Surrogate-model predictions

cubic Sc2O3, Ti in place of one Sc atom next to interstitial N / ML-HSE06 (remark: shallow levels aren't counted) / transition level above valence band (+4/+3): 0.69 eV
ferroelectric orthorhombic HfO2, C on O's site next to Li on Hf's site / ML-predicted HSE06 (remark: shallow levels aren't counted) / ε(0/-1) − E_V: 3.83 eV